Approximate values: calculated results with some random noise added.

Approximate r2SCAN meta-GGA puts the max. ETS over solute jumps for V_Sc-mediated Al_Sc diffusion in bixbyite scandium sesquioxide (No. 206, charge state -3) at about 2.15 eV.
What does approximate r2SCAN meta-GGA give for the E(Si site, bulk Si0.5Ge0.5) − E(main interface site) of Si0.5Ge0.5 on Ge(001) with a substitutional Ga impurity (Ge or Si site) at the interface (impurity sheet density 1.55×10¹⁴ cm⁻²) (remark: the alloy is an ordered stand-in)? 0.22 eV.
Result for a vertical In2Se3-tet/HfS3 heterostructure of monolayers (remark: this method failed a lab check: barrier for holes), approximate r²SCAN+rVV10 with HSE06 band edges level, valence band lineup (bottom layer measured from the top layer): -0.9 eV.
With exchange and correlation described by approximate r2SCAN meta-GGA, the binding energy of the solute-vacancy pair (positive when bound) for V_Ta-mediated Co_Ta diffusion in bcc elemental tantalum (No. 229) is about 0.35 eV.
Based on approximate r2SCAN meta-GGA, the Gibbs free energy of grain boundary segregation for Re in Ti at 750 K is estimated at -1.05 eV.
The minimum segregation energy that approximate r2SCAN meta-GGA assigns to the Ge impurity in Co at T = 700 K is -0.2 eV.
